## Ba₃Al/amorphous HfSiO₄ gate stack, with 4.5 interfacial O atoms per nm²
ML-r²SCAN results
remark: a learned potential made the glass; this method failed a lab check
effective metal work function: 3.58 eV

## crystalline YTa/amorphous Al₂O₃ gate stack
ML-r²SCAN results
remark: a learned potential made the glass; this method failed a lab check
effective metal work function: 3.38 eV